crystal & functional & remark & wetting angle [°] \\
\hline
CoAl(110) on rock salt-type TaN(110) & ML-r2SCAN+rVV10 & this method failed a lab check & 66 \\
Ca(001) on ThO$_{2}$(110) & ML-r2SCAN+rVV10 & this method failed a lab check & 8 \\
Pd(001) on YOF(0001) & ML-r2SCAN+rVV10 & this method failed a lab check & 135 \\
Ru(0001) on OsO$_{2}$(101) & ML-r2SCAN+rVV10 & this method failed a lab check & 93 \\